crystal & space group & functional & result \\
\hline
CsMn4As8 & P6/mmm & ML-DFT-r2SCAN & maximum local magnetic moment 3.41 μB \\
Pt3P2S8 & P-3m1 & ML-r2SCAN+rVV10 & vibrational zero-point energy 50.2 meV atom⁻¹ \\